# Surrogate-model predictions (not first-principles results)

* RbTmS2 (10-11) (R-3m)/Ca2PI (10-14) (R-3m) stack: ML-r2SCAN+rVV10 with HSE06 band edges (remark: 4f levels left out) valence band offset of the film with respect to the substrate -1.5 eV
* RuAl2 (001) (Fddd)/Y2SiO5 (10-1) (C2/c) stack: ML-r2SCAN+rVV10 with HSE06 band edges valence band offset of the film with respect to the substrate 4.6 eV
* MoS2 (0001) (R3m)/SrZrO3 (001) (Pnma) stack: ML-r2SCAN+rVV10 with HSE06 band edges valence band offset of the film with respect to the substrate 1.4 eV
* F-43m ZnS(110) on F-43m BeTe(110): ML-r2SCAN+rVV10 with HSE06 band edges valence band offset of the film with respect to the substrate -1.6 eV